1. Al2O3-La2O3-Sc2O3-SiO2 glass (30.9 mol% La2O3, 18.2 mol% SiO2 and 13.6 mol% Sc2O3, balance Al2O3): an ML model of a learned potential density 4.37 g/cm³
2. palladium indium selenide (Pd5InSe) [P4/mmm, tetragonal], Se diffusion via vacancies, path: the easiest: ML-r²SCAN on a learned potential's paths migration barrier 2.29 eV
3. Ru2HgPb [Fm-3m], (111) surface: ML-r2SCAN surface energy 0.82 J/m2
4. SeNi4Al [F-43m, cubic]: ML-r2SCAN phonon-limited resistivity at 300 K 43.3 μΩ cm
5. Mn4H4Pd2O6 [C2221, orthorhombic], temperature: 300 K: ML-r²SCAN+rVV10 isotopically pure lattice thermal conductivity 5.8 W/(m K)
6. strontium palladium fluoride (SrPdF4) [I4/mcm, tetragonal], (1 1 1)-oriented surface: ML-r2SCAN ionization energy 6.04 eV
7. Cr6MnSi2Se14 [P3, trigonal]: ML-r2SCAN (remark: without LO-TO splitting) highest zone-center phonon frequency 438 cm-1
8. AlPaVO6 [P312]: ML-r2SCAN (remark: without LO-TO splitting) highest zone-center phonon frequency 752 cm-1
9. monolayer phosphorene on Ru(10-11): ML-r²SCAN+rVV10 with HSE06 band edges (remark: this method failed a lab check) electron barrier 0.55 eV
10. Al4SnAs2Te [I-42m, tetragonal]: ML-r²SCAN+rVV10 mean lattice thermal conductivity with one isotope of each element at 300 K by the Boltzmann equation in r2SCAN 33 W/(m K)
11. hafnium niobium oxide (HfNbO4) [P21, monoclinic]: ML-r2SCAN bulk modulus 221 GPa
12. a-SiO2/a-HfO2 interface with Ti–Ca oxide interlayer (cation ratio 75:25): ML-r2SCAN (remark: a learned potential made the glass; this method failed a lab check; the HfO2 is largely crystalline) threshold shift -0.266 V
13. BiSF [P4/nmm, tetragonal]: ML-r2SCAN shear modulus 31.6 GPa
14. orthorhombic CaZrO3(010)/c-BN(110) junction: ML-r²SCAN+rVV10 with HSE06 band edges valence offset (film less substrate) -1.11 eV
15. GdB2 in contact with ZnO(000-1): ML-r²SCAN with HSE06 band edges (remark: this method failed a lab check; 4f levels left out) electron barrier -0.13 eV
16. Al2O3-Y2O3-SiO2 glass (27.6 mol% SiO2 and 26.7 mol% Y2O3, balance Al2O3): ML-r2SCAN (remark: a learned potential made the glass) static dielectric constant 10.6
17. bilayer ThSe2Br2: ML-r²SCAN+rVV10 (remark: this method failed a lab check) work of separation 0.217 J/m²
18. PaGaGe [Pnma]: ML-r2SCAN estimated band gap 0.00 eV
19. ZrGe2 on β-Ga2O3(001): ML-r²SCAN with HSE06 band edges (remark: this method failed a lab check) electron barrier 0.02 eV
20. calcium cobalt germanide (CaCoGe) [C2/m, monoclinic]: ML-r2SCAN shear modulus 37.3 GPa
21. lanthanum magnesium molybdenum oxide (La4MgMo2O12) [C2/m, monoclinic]: ML-PBEsol bulk modulus 133 GPa
22. Zn(OH)2·H2O [Cc, monoclinic]: ML-r2SCAN electronic permittivity by r2SCAN 2.44
23. Sr2SbF [Cmce, orthorhombic]: ML-r2SCAN shear modulus 21.2 GPa
24. magnesium zinc tin arsenide (MgZnSn2As4) [I-4, tetragonal], point defect C_{As}: ML-DD-RSH-CAM (remark: further charges may be stable) transition level above valence band (0/-1) 0.01 eV